# Machine-learning estimates for materials that may not exist (not simulated directly)

Calculations on interstitial N in AlGa7N8 (Cm) with ML-r²SCAN with HSE06 band edges (remark: further charges may be stable) yield a (0/−1) level relative to the valence band maximum of 2.6 eV.